ML-PBEsol gives the (122) surface of LiSc2GaB8 (Amm2) a surface energy of 2.15 J m-2.
ML-r2SCAN gives monoclinic TlSr₂₄Sb₆I₂₉(201) (C2/m) a surface energy of 0.21 J m-2.
ML-r2SCAN predicts that rhombohedral intermetallic Nb₄W₃(01-15) (R-3m) has a surface energy of 2.98 J m-2.
ML-r2SCAN predicts that monoclinic Y₈Pu₁₂N₅O₁₅(110) (C2) has a surface energy of 1.24 J m-2.
ML-r2SCAN predicts that the (100) surface of HoIrGe2 (Immm) has a surface energy of 1.51 J m-2.
ML-r2SCAN gives the (100) surface of Sn3SiO8 (Cmmm) a surface energy of 1.17 J m-2.
ML-r2SCAN gives the (010) surface plane of monoclinic Na₂GeNbSi₂O₈(PO₄) (Cc) a surface energy of 1.26 J m-2.
ML-r2SCAN+rVV10 predicts that rhombohedral scandium oxyhydroxide(01-15) (R-3m) has a surface energy of 0.94 J m-2.